Estimated by a model fitted to DFT

Formula; Method; Work of separation [J/m²]
hexagonal CdS(0001)A/Nd₂O₂S(0001) interface; surrogate r²SCAN+rVV10; 0.7